Neural-network predictions (not first-principles results).

We ran ML-r2SCAN on La₃O₃(PO₄) [#12] and found that its VB1–VB2 splitting is 0.010 eV.

We ran ML-r2SCAN+rVV10 on MgBi2O(BO3)2 [P63/m] and found that its VB1–VB2 splitting is 0.074 eV.

We ran ML-r2SCAN+rVV10 on Ca₂CdSe₃ [#15] and found that its VB1–VB2 splitting is 0.005 eV.

When K₂HgF₄ [#139] is calculated with ML-r2SCAN, the VB1–VB2 splitting is 0.137 eV.

We ran ML-r2SCAN on LiCaTlSn [#216] and found that its VB1–VB2 splitting is 1.001 eV.

We ran ML-r2SCAN on GdInTeO₆ [#14] and found that its VB1–VB2 splitting is 0.000 eV.

When ZnSnF₆ (zinc hexafluorostannate) [#163] is calculated with ML-r2SCAN, the VB1–VB2 splitting is 0.000 eV.

We ran ML-r2SCAN on Ti₆Sn₇O₂₆ [#4] and found that its VB1–VB2 splitting is 0.033 eV.